Properties predicted by machine learning for known or invented materials:

Compound, Symmetry, System, Functional, Remark, Result
RhYSr2O6, P2_1/c, -, ML-r²SCAN, without LO-TO splitting, ω_max(Γ) 735 cm-1
CaScAl4, F-43m, -, ML-r²SCAN, -, elastic shear modulus 58 GPa
RhAg3F6(1 0 0) slab, C2/m, from the bulk band edges, ML-r²SCAN, -, VBM depth below vacuum 6.33 eV
Hf2Pd5Pt5, P4/mmm, (101) surface, ML-r²SCAN, -, surface energy per unit area 2.06 J m-2
Cs4Si3Hg6Se22, P1, -, ML-HSE, -, predicted energy gap 2.21 eV
Pt2Zn5Al, P4/mmm, -, ML-r²SCAN, -, predicted energy gap 0.00 eV
"melt-quenched amorphous SiN:H (52 at.% Si, 7 at.% N and 41 at.% H, 2.044 g/cm3)", -, -, ML-r2SCAN+rVV10, a learned potential made the glass, Young's modulus E 71 GPa
CaAgK2Br5, Cmc2_1, at 300 K, ML-r2SCAN+rVV10, -, κ_lat without phonon-isotope scattering 0.41 W/mK
InAg2Te3(3 3 -1) slab, Cc, -, ML-r²SCAN, -, surface energy per unit area 0.28 J m-2
Tl(0001) deposited on NaTaO3(120) (orthorhombic perovskite type), -, -, ML-r2SCAN+rVV10, this method failed a lab check, work of separation 0.31 J m-2
Ba2YAlTe5, Cmc21, Fe on Al's site, ML-r2SCAN+rVV10 with HSE06 band edges, further charges may be stable, (0/-) CTL above the VBM 0.82 eV
RhRbTe2, R-3m, -, ML-HSE, -, predicted energy gap 1.10 eV